Machine-learning estimates, not calculations

- rutile GeO2, Sr_Ge–N_O complex: ML-predicted hybrid DFT (HSE06) (remark: shallow levels aren't counted) trap level Et − Ev (−1/−2) 1.84 eV